* two-layer Ta₂Te₂S: ML-r2SCAN+rVV10 (remark: this method failed a lab check) W_sep 0.359 J m⁻²
* NdGa₂ (101̄2) on an orthorhombic SrZrO₃ (010) substrate: ML-r2SCAN+rVV10 with HSE06 band edges (remark: this method failed a lab check; 4f levels left out) Ec − EF at the interface 1.01 eV
* GaP (110)–ScNi₂Ga interface: ML-r2SCAN meta-GGA γ_int 0.13 J m⁻²
* Cs₂NiS₂ (#164): ML-r2SCAN+U+rVV10 formation energy per atom -0.98 eV per atom
* Mo (110)/MoSe₂ (0001): ML-r2SCAN+rVV10 (remark: this method failed a lab check) ideal work of separation 1.45 J m⁻²
* ordered Ta₃Se₀.₅S₀.₅ (#99), paired Ta-on-S and S-on-Ta antisites, charge: 0: ML-r2SCAN meta-GGA swap energy ΔE_swap for two nearby atoms 2.18 eV
* BaTiO3/Ba0.5Pb0.5Sn0.5Ti0.5O3 on SrSn0.5Ti0.5O3(001): an ML model of a dielectric-dependent hybrid + spin-orbit coupling (remark: this method failed a lab check) hole barrier from BaTiO₃ into Ba₀.₅Pb₀.₅Sn₀.₅Ti₀.₅O₃ -0.16 eV
* Li₅Te₃ (#8): ML-HSEsol εs 10.5
* Ag (111) in contact with SiC (112̄0) (4H type): ML-r2SCAN+rVV10 with HSE06 band edges Ec − EF at the interface 1.53 eV
* Be₃CaCu (#65), (131) surface plane: ML-RPBE hydrogen adsorption energy calculated with the RPBE functional -0.68 eV
* F₂O₃Te₂ (#2), H at an interstitial site (Hᵢ): ML-r2SCAN+rVV10 with HSE06 band edges (remark: further charges may be stable) (+/0) level relative to the valence band maximum 3.43 eV
* monolayer SnS on a NiTe₂ electrode: ML-r2SCAN+rVV10 rigid work of separation 0.40 J m⁻²
* glassy AlSiTeS (atomic ratio Al:Si:Te:S = 4:12:74:10): ML-r2SCAN+rVV10 (remark: a learned potential made the glass) formation energy per atom -0.06 eV per atom
* glassy WTe₄: ML-r2SCAN with HSE06's shift (remark: a learned potential made the glass; this method failed a lab check) estimated optical band gap (Tauc) 0.93 eV
* Ba₃C₃Ge₄In₈ (#67): ML-HSE06 hybrid DFT estimated VBM–CBM gap 0.00 eV
* zinc(II) oxide (#82), Li on the Zn site (Li_Zn): ML-DD-RSH-CAM (remark: further charges may be stable) (0/−) level relative to the valence band maximum 1.29 eV
* ScSn₂Te₃ (#71): ML-r2SCAN+rVV10 K0 49.7 GPa
* AlCo₂ (#62), paired Al-on-Co and Co-on-Al antisites, charge: 0: ML-r2SCAN meta-GGA swap energy ΔE_swap for two nearby atoms 0.51 eV
* AsBeCs (#12): ML-r2SCAN+rVV10 hole effective mass mp* 0.60 m₀
* H-terminated diamond (100)–Ti₂Pd₃ interface: ML-r2SCAN with HSE06 band edges (remark: this method failed a lab check) Ec − EF at the interface 4.73 eV
* CrO₂ (100) on a KLaO₂ (101̄4) substrate: ML-r2SCAN+rVV10 with HSE06 band edges (remark: this method failed a lab check) Ec − EF at the interface 4.29 eV
* Ag (111) on a ZnRh₂O₄ (100) substrate: ML-r2SCAN+rVV10 with HSE06 band edges (remark: this method failed a lab check) Ec − EF at the interface 1.62 eV
* Li₈PoSb₂ (#71): ML-r2SCAN+rVV10 estimated VBM–CBM gap 1.27 eV
* Ca₃MgS₄ (#123), temperature: 300: ML-r2SCAN+rVV10 average LTC at 300 K excluding isotope scattering, from r2SCAN Boltzmann transport calculations 6.3 W m-1 K-1
* amorphous As26Se14In60: ML-r2SCAN+rVV10 (remark: a learned potential made the glass) formation energy per atom -0.23 eV per atom
* SiGe (110)–GdB₂ interface: ML-r2SCAN with HSE06 band edges (remark: this method failed a lab check; 4f levels left out) Ec − EF at the interface 0.67 eV
* In₀.₅Ga₀.₅P/Al₀.₅Ga₀.₅As₀.₉₃₇₅P₀.₀₆₂₅ heterostructure grown on GaAs(001): ML-HSE06 + spin-orbit coupling (remark: this method failed a lab check) electron barrier from In₀.₅Ga₀.₅P into Al₀.₅Ga₀.₅As₀.₉₃₇₅P₀.₀₆₂₅ 0.18 eV
* Ir (Fm-3m), dilute S solute: ML-r2SCAN meta-GGA solution energy E_sol (elemental solute reference) 2.83 eV
* ClSbSe (#62): ML-r2SCAN+rVV10 (remark: without LO-TO splitting) highest phonon wavenumber at q = 0 (without LO–TO splitting) 259 cm-1
* Si₀.₃₁₂₅Ge₀.₅₉₃₇₅Sn₀.₀₉₃₇₅/Si₀.₉₀₆₂₅Ge₀.₀₉₃₇₅ heterostructure grown on Si₀.₇₅Ge₀.₂₅(001): ML-HSE06 + spin-orbit coupling (remark: this method failed a lab check) electron barrier from Si₀.₃₁₂₅Ge₀.₅₉₃₇₅Sn₀.₀₉₃₇₅ into Si₀.₉₀₆₂₅Ge₀.₀₉₃₇₅ -0.27 eV
* palladium (#225), isolated In solute atom: ML-r2SCAN meta-GGA solution energy E_sol (elemental solute reference) -2.00 eV
* MoN₄Zn₃ (#31), paired Mo-on-Zn and Zn-on-Mo antisites, charge: 0: ML-r2SCAN meta-GGA swap energy ΔE_swap for two nearby atoms 4.28 eV